Machine-learning estimates, not calculations

[ML-estimated r2SCAN+rVV10] P6̄m2 zirconium monotelluride (101̄1) on top of I4/mcm Ta₅Ge₃(101): work of separation = 3.34 J/m²
[ML-estimated r2SCAN+rVV10] P6̄2m tantalum nitride (112̄0) on top of Pm3̄m SrHg(100): work of separation = 2.48 J/m²
[ML-estimated r2SCAN+rVV10] P4̄2₁c tetrapalladium sulfide (100) on top of Pm3̄m ruthenium aluminide (110): work of separation = 3.72 J/m²
[ML-estimated r2SCAN+rVV10] Fddd TiSi2(010) on Fm-3m Pt(100): work of separation = 4.8 J/m²
[ML-estimated r2SCAN+rVV10] P6/mmm LaCu₂(0001) on top of R3̄m RbPrSe₂(0001) (remark: this method failed a lab check: work of separation): work of separation = 0.69 J/m²
[ML-estimated r2SCAN+rVV10] P6₃/mmc zirconium(0001) on top of C2/m tantalum diantimonide (101̄): work of separation = 2.56 J/m²
[ML-estimated r2SCAN+rVV10] Pnma Cr₃C(001) on top of Fd3̄m silicon(100) (remark: this method failed a lab check: work of separation): work of separation = 3.88 J/m²
[ML-estimated r2SCAN+rVV10] Pm3̄n V₃Sb(110) on top of Pm3̄m strontium titanate (110) (remark: this method failed a lab check: work of separation): work of separation = 2.64 J/m²
[ML-estimated r2SCAN+rVV10] Fd3̄m ScNi₂(100) on top of P6₃/m Nb₃S₄(112̄0): work of separation = 1.95 J/m²
[ML-estimated r2SCAN+rVV10] Im3̄m potassium(111) on top of P6₃/mmc lithium niobite (0001) (remark: this method failed a lab check: work of separation): work of separation = 0.38 J/m²
[ML-estimated r2SCAN+rVV10] P2₁3 PtAl(111) on top of Pnma ZrPtGe(001): work of separation = 3.76 J/m²
[ML-estimated r2SCAN+rVV10] C2/m tantalum diantimonide (101̄) on top of P6₃/mmc thulium(0001): work of separation = 2.52 J/m²